Calculated results with some random noise added

Calculations on a $\mathrm{O_{C}}$-$\mathrm{S_{C}}$ pair in 4H-SiC with approximate hybrid DFT (HSE06) (remark: O_C–S_C(+4) may not be converged) yield a binding energy of the complex for ($\mathrm{O_{C}}$-$\mathrm{S_{C}}$)$^{••••}$ from $\mathrm{O_{C}}^{••}$ + $\mathrm{S_{C}}^{••}$ (> 0 is attractive) of -1.85 eV.
With approximate hybrid DFT (HSE06), we obtain for Sc on Hf's site next to a vacancy of O in monoclinic HfO2 [P21/c] a charge-state transition level (-/2-) referenced to the VBM of 5.57 eV.